GaAs1−xSbx (x = 0.375)/Cd0.4375Mg0.5625S0.25Se0.75 heterojunction, strained to InP (001) by ML-HSE06+SOC (remark: this method failed a lab check) -> barrier height for electrons going from GaAs0.625Sb0.375 to Cd0.4375Mg0.5625S0.25Se0.75 0.11 eV
InxGa1−xSb (x = 0.6875)/InxAl1−xSb (x = 0.375) heterojunction, strained to InAs (001) by ML-HSE06+SOC (remark: this method failed a lab check) -> barrier height for electrons going from In0.6875Ga0.3125Sb to In0.375Al0.625Sb 0.60 eV
In0.0625Ga0.9375As0.8125Sb0.1875/GaSb heterojunction, strained to InP (001) by ML-HSE06+SOC (remark: this method failed a lab check) -> barrier height for electrons going from In0.0625Ga0.9375As0.8125Sb0.1875 to GaSb 0.66 eV
Si0.09375Ge0.90625/GaAs on InAs(001) by ML-HSE06+SOC (remark: this method failed a lab check) -> barrier height for electrons going from Si0.09375Ge0.90625 to GaAs 0.11 eV
Al0.125Ga0.875As0.5625Sb0.4375/ZnS0.5Se0.125Te0.375 heterojunction, strained to Ge (001) by ML-HSE06+SOC (remark: this method failed a lab check) -> barrier height for electrons going from Al0.125Ga0.875As0.5625Sb0.4375 to ZnS0.5Se0.125Te0.375 0.08 eV
AlP1−xSbx (x = 0.1875)/GaP heterojunction, strained to Al0.75Ga0.25P (001) by ML-HSE06+SOC (remark: this method failed a lab check) -> barrier height for electrons going from AlP0.8125Sb0.1875 to GaP 0.61 eV
In0.1875Al0.125Ga0.6875As/In0.0625Al0.9375As0.125P0.875 heterojunction, strained to In0.5Al0.5As0.3125P0.6875 (110) by ML-HSE06+SOC (remark: this method failed a lab check) -> barrier height for electrons going from In0.1875Al0.125Ga0.6875As to In0.0625Al0.9375As0.125P0.875 0.04 eV
In0.25Al0.25Ga0.5As/AlxGa1−xAs (x = 0.125) heterojunction, strained to GaAs (001) by ML-HSE06+SOC (remark: this method failed a lab check) -> barrier height for electrons going from In0.25Al0.25Ga0.5As to Al0.125Ga0.875As 0.04 eV